A fitted model's guesses for known or invented materials.

crystal, symmetry, method, effective mass of electrons [mₑ]
orthorhombic PdRb2S2, Immm, ML-r2SCAN+rVV10, 0.9